Surrogate-model predictions

When Li_i–C_O in α-quartz SiO2 is calculated with estimated DFT-HSE06 (remark: shallow levels aren't counted), the acceptor ionization energy (0/-) is 4.35 eV. We ran ML-DFT-HSE06 on the vanadium interstitial next to the Ni interstitial in Si-I (remark: shallow levels aren't counted) and found that its charge-state transition level (+/0) referenced to the VBM is 0.89 eV. We ran estimated DFT-HSE06 on C on N's site next to Cd on Si's site in Si2N2O in Cmc21 (remark: shallow levels aren't counted) and found that its charge-state transition level (2-/3-) referenced to the VBM is 4.42 eV. We ran surrogate DFT-HSE06 on Sn_Zn–N_O in InGaZnO4 (indium gallium zinc oxide) in P2/m, monoclinic (atomically ordered alloy) (remark: shallow levels aren't counted) and found that its charge-state transition level (4+/2+) referenced to the VBM is 0.28 eV. We ran ML-DFT-HSE06 on Cl_i–Va_O in hafnon (HfSiO4) (remark: shallow levels aren't counted) and found that its charge-state transition level (2+/+) referenced to the VBM is 1.95 eV. We ran estimated DFT-HSE06 on Ga on N's site next to interstitial Na in wurtzite AlN in P63mc (remark: shallow levels aren't counted) and found that its charge-state transition level (5+/4+) referenced to the VBM is 0.44 eV. We ran estimated DFT-HSE06 on Va_O–La_Ti in anatase TiO2 (remark: shallow levels aren't counted) and found that its charge-state transition level (2+/+) referenced to the VBM is 0.87 eV. We ran ML-estimated DFT-HSE06 on Ta_Hf–Lu_Hf in ferroelectric orthorhombic HfO2 (remark: shallow levels aren't counted) and found that its charge-state transition level (2-/3-) referenced to the VBM is 5.38 eV. When H_i–Cu_La in rhombohedral perovskite LaAlO3 is calculated with ML-DFT-HSE06 (remark: shallow levels aren't counted), the acceptor ionization energy (0/-) is 1.49 eV. When Zr_In–Fe_In in c-In2O3 is calculated with ML-DFT-HSE06 (remark: shallow levels aren't counted), the charge-state transition level (+/0) referenced to the VBM is 2.03 eV. We ran ML-predicted DFT-HSE06 on P_Sc–Mo_Sc in cubic Sc2O3 (remark: shallow levels aren't counted) and found that its charge-state transition level (3+/+) referenced to the VBM is 3.55 eV. We ran surrogate DFT-HSE06 on Be_Al–B_Al in alpha-Al2O3 in R-3c, rhombohedral (remark: shallow levels aren't counted) and found that its charge-state transition level (-/3-) referenced to the VBM is 7.69 eV. When Cr_i–Y_Sn in alpha-SnO is calculated with ML-estimated DFT-HSE06 (remark: shallow levels aren't counted), the charge-state transition level (2+/+) referenced to the VBM is 0.3 eV. We ran estimated DFT-HSE06 on the vanadium interstitial next to a Sc substitutional on Si in 4H-SiC in P63mc, hexagonal (remark: shallow levels aren't counted) and found that its charge-state transition level (+/0) referenced to the VBM is 1.89 eV. When Li_i–Ba_Ga in β-Ga2O3 in C2/m, monoclinic is calculated with surrogate DFT-HSE06 (remark: shallow levels aren't counted), the charge-state transition level (+/0) referenced to the VBM is 0.95 eV. When N_O–N_O in hexagonal La2O3 is calculated with ML-DFT-HSE06 (remark: shallow levels aren't counted), the charge-state transition level (3+/2+) referenced to the VBM is 2.37 eV. When Mn_i–Bi_Ge in Ge-I is calculated with ML-predicted DFT-HSE06 (remark: shallow levels aren't counted), the charge-state transition level (+/0) referenced to the VBM is 0.64 eV. When Be_i–Mo_W in 2H-WSe2 is calculated with ML-predicted DFT-HSE06 (remark: shallow levels aren't counted), the charge-state transition level (2+/+) referenced to the VBM is 0.96 eV. We ran surrogate DFT-HSE06 on Mg on Si's site next to Ta on Si's site in β-Si3N4 in P63/m (remark: shallow levels aren't counted) and found that its charge-state transition level (-/2-) referenced to the VBM is 4.98 eV. We ran ML-estimated DFT-HSE06 on the vanadium interstitial next to the K interstitial in cubic CdTe (remark: shallow levels aren't counted) and found that its charge-state transition level (3+/2+) referenced to the VBM is 0.15 eV. We ran ML-estimated DFT-HSE06 on Cl_i–C_N in wurtzite GaN (remark: shallow levels aren't counted) and found that its charge-state transition level (4+/2+) referenced to the VBM is 0.03 eV. We ran surrogate DFT-HSE06 on N on As's site next to Ti on Ga's site in CuAu-I ordered InGaAs2 in P-4m2 (an ordered alloy) (remark: shallow levels aren't counted) and found that its charge-state transition level (+/-) referenced to the VBM is 0.59 eV. When Va_O–In_Mg in MgO (magnesium oxide) in Fm-3m, cubic is calculated with ML-DFT-HSE06 (remark: shallow levels aren't counted), the charge-state transition level (3+/2+) referenced to the VBM is 1.79 eV. We ran surrogate DFT-HSE06 on Cu_Hf–Cd_Hf in ordered Hf0.5Zr0.5O2 in Pc, monoclinic (atomically ordered alloy) (remark: shallow levels aren't counted) and found that its charge-state transition level (2-/3-) referenced to the VBM is 1.62 eV. We ran ML-estimated DFT-HSE06 on H_i–Ca_B in cubic BAs (remark: shallow levels aren't counted) and found that its charge-state transition level (0/2-) referenced to the VBM is 1.7 eV. When Cd_B–C_B in h-BN in P63/mmc, hexagonal is calculated with ML-estimated DFT-HSE06 (remark: shallow levels aren't counted), the charge-state transition level (+/0) referenced to the VBM is 0.83 eV. We ran ML-DFT-HSE06 on Cu_i–Al_Zr in ZrSiO4 in I41/amd, tetragonal (remark: shallow levels aren't counted) and found that its charge-state transition level (2+/+) referenced to the VBM is 0.62 eV. We ran ML-estimated DFT-HSE06 on C_i–La_Be in wurtzite BeO (remark: shallow levels aren't counted) and found that its acceptor ionization energy (0/-) is 5.44 eV. When Se_O–N_O in baddeleyite (ZrO2) is calculated with ML-estimated DFT-HSE06 (remark: shallow levels aren't counted), the charge-state transition level (7+/6+) referenced to the VBM is 0.73 eV. When Sc on Ge's site next to Ta on Ge's site in alpha-quartz GeO2 in P3121 is calculated with surrogate DFT-HSE06 (remark: shallow levels aren't counted), the charge-state transition level (2+/+) referenced to the VBM is 0.4 eV. We ran surrogate DFT-HSE06 on O_i–Mn_i in cubic Y2O3 in Ia-3, cubic (remark: shallow levels aren't counted) and found that its charge-state transition level (4+/3+) referenced to the VBM is 0.53 eV. When Sn_In–Cl_P in zincblende InP is calculated with ML-DFT-HSE06 (remark: shallow levels aren't counted), the charge-state transition level (2+/+) referenced to the VBM is 0.47 eV.